A fitted model's guesses for known or invented materials.

Q: What does ML-DD-RSH-CAM give for a S antisite on the Sr site (S_Sr) in SrCdZn₂S₄ (I4̄2m) (remark: further charges may be stable)?
A: The E(0/-) - E_VBM is 1.99 eV.

Task: estimate the ML-r²SCAN+rVV10 with HSE06 band edges result for a Te antisite on the Be site (Te_Be) in beryllium telluride (BeTe) (Iba2) (remark: further charges may be stable).
Answer: E(0/-) - E_VBM 1.55 eV

Q: What does ML-HSE06 give for a Te antisite on the Al site (Te_Al) in Al₂GeTe (I4̄2d) (remark: further charges may be stable)?
A: The E(0/-) - E_VBM is 0.79 eV.

Q: What does ML-HSE06 give for Li substituting for Ca (Li_Ca) in calcium nitride fluoride (Ca₂NF) (Fd3̄m) (remark: further charges may be stable)?
A: The E(0/-) - E_VBM is 0.69 eV.

Task: estimate the ML-r²SCAN with HSE06 band edges result for Ni substituting for Zr (Ni_Zr) in NaCuZrS₃ (Cmcm) (remark: further charges may be stable).
Answer: E(0/-) - E_VBM 0.28 eV

Task: estimate the ML-r²SCAN with HSE06 band edges result for a Tb vacancy (V_Tb) in TbPdSb (F4̄3m) (remark: further charges may be stable; 4f levels left out).
Answer: E(0/-) - E_VBM 0.02 eV

Task: estimate the ML-HSE06 result for S substituting for Cl (S_Cl) in Ba₄Sr₂As₂RhCl₃ (P2₁2₁2₁) (remark: further charges may be stable).
Answer: E(0/-) - E_VBM 0.27 eV

Q: What does ML-r²SCAN with HSE06 band edges give for Sb substituting for Se (Sb_Se) in aluminum selenide (Al₂Se₃) (I4₁md) (remark: further charges may be stable)?
A: The E(0/-) - E_VBM is 1.48 eV.